Predictions of a model fitted to DFT for real and hypothetical materials (not first-principles results)

formula	space group	case	method	remark	result
amorphous Ga₉Si₁₀S₅₅Te₂₆	-	-	ML-r2SCAN+D3	a learned potential made the glass	energy of formation per atom -0.30 eV atom⁻¹
elemental tin	I4₁/amd, tetragonal	dilute Pd impurity	ML-r²SCAN	-	solution energy referenced to the solute's elemental chemical potential -0.49 eV
Mg₃PdAu₂Ga₃	P6̄2m, hexagonal	-	ML-r²SCAN	-	E_f -0.49 eV atom⁻¹
monolayer GaTe supported on TaC (100)	-	-	ML-r2SCAN+rVV10 with HSE06 band edges	this method failed a lab check	φBn 0.29 eV
PbTi₀.₇₅Zr₀.₂₅O₃/KNbO₃ heterojunction, (001) orientation, at the in-plane lattice constant of PbZr₀.₂₅Ti₀.₇₅O₃	-	-	an ML model of a dielectric-dependent hybrid with spin–orbit coupling	this method failed a lab check	band offset CBM(second layer) − CBM(first layer) -0.47 eV
In₀.₃₁₂₅Al₀.₆₈₇₅As₀.₃₇₅P₀.₆₂₅/Zn₀.₄₃₇₅Hg₀.₅₆₂₅Se heterojunction, (001) orientation, at the in-plane lattice constant of In₀.₃₇₅Ga₀.₆₂₅As	-	-	ML-HSE06 with spin–orbit coupling	this method failed a lab check	band offset VBM(first layer) − VBM(second layer) -0.06 eV
Au (001) bonded to MgTiO₃ (101̄4)	-	-	ML-r2SCAN+rVV10 with HSE06 band edges	-	φBn 1.67 eV
Sc₂AuGa₂	P4/mbm, tetragonal	-	ML-r²SCAN	-	Drude plasma energy ħΩ_p 3.47 eV
bilayer Ge2PdSe4	-	-	ML-r2SCAN+rVV10	this method failed a lab check	work of separation 0.318 J m⁻²
largely disordered CaMo on top of HfO₂, interfacial oxygen 2 nm⁻²	-	-	ML-r²SCAN	a learned potential made the glass	work per unit area to separate the interface without relaxation 3.36 J m⁻²
CoSb₂O₃Cl₂	P1̄, triclinic	neutral missing Co atom, Co-rich	ML-r2SCAN+U	-	energy of formation 3.88 eV
Si/Ge₀.₅₆₂₅Sn₀.₄₃₇₅ heterojunction, (001) orientation, at the in-plane lattice constant of Si₀.₅Ge₀.₅	-	-	ML-HSE06 with spin–orbit coupling	this method failed a lab check	band offset CBM(second layer) − CBM(first layer) 0.44 eV
MgZnBeO₃	P6₃22, hexagonal	Zn/O site exchange, charge: 0	ML-r²SCAN	-	site-exchange energy for two neighboring atoms 9.52 eV
CaNb₇V₇Cr₁₆Si	R3̄, rhombohedral	-	ML-r²SCAN	-	predicted bandgap 0.00 eV
Rh₂Pd₃Bi₄	Cmcm, orthorhombic	-	ML-HSE06	-	predicted bandgap 0.00 eV
CsAgI₂	Cmcm, orthorhombic	(001)-oriented surface	ML-r²SCAN	-	IP 5.43 eV
CoMnIn2O6	R3	-	ML-r2SCAN+U+rVV10	-	G-modulus 76 GPa
Hf₅N₂	C2/c, monoclinic	(211̄)-oriented surface	ML-r²SCAN	-	vacuum work function 3.55 eV
Rh (001) bonded to PbWO₄ (101)	-	-	ML-r2SCAN+rVV10 with HSE06 band edges	-	φBn 2.18 eV
Gd₃BiO₃ (100)/GaAs (110) heterojunction, fit 2	-	-	ML-r2SCAN+rVV10 with HSE06 band edges	4f levels left out	band offset VBM(film) − VBM(substrate) 1.30 eV
CsScTeSe	C2/c	-	ML-r2SCAN+rVV10	-	bulk modulus B 25.3 GPa
Ag₃Sb in contact with InAlP₂ (001)	-	-	ML-r²SCAN	-	energy per unit interface area 0.60 J m⁻²
Sc4Al6Ga25O5	C2/m	-	ML-r²SCAN	-	predicted bandgap 0.00 eV
LaP	F-43m	La on P's site	ML-HSE06	further charges may be stable	(0/1-) level relative to the valence band maximum 1.69 eV